Rough figures, taken from calculations and perturbed at random

Within approximate HSE06, the O vacancy adjacent to a single Ge atom replacing Al in α-Al2O3 (remark: Ge_Al–v_O can rearrange into a lower defect) is found to have a binding energy of the complex formed via Ge_Al(+1) + v_O(+2) → Ge_Al–v_O(+3) of -1.07 eV.
Within approximate HSE06, a nearest-neighbor pair of an extra, interstitial N atom and substitutional F on the O sublattice in m-HfO2 (remark: F_O–N_i can rearrange into a lower defect; N_i can rearrange into a lower defect) is found to have a Fermi-level-dependent binding energy at mid-gap of 0.61 eV.
Within approximate HSE06, C on Si's site next to a vacancy of N in β-Si3N4 (remark: C_Si–v_N can rearrange into a lower defect) is found to have a binding energy (positive if they attract) (between neutral defects) of 2.18 eV.
Within approximate HSE06, a complex of magnesium at a gallium site and magnesium at a gallium site in zinc-blende GaAs is found to have a binding energy (positive if they attract) (Fermi level at the valence band's top) of -0.24 eV.